# Predictions of a model fitted to DFT for materials that may not exist (not simulated directly)

With ML-r²SCAN+rVV10 with HSE06 band edges, we obtain for rutile-structured MgF2(110) covered by TiAl(101) a barrier height Φ_Bn of 2.5 eV.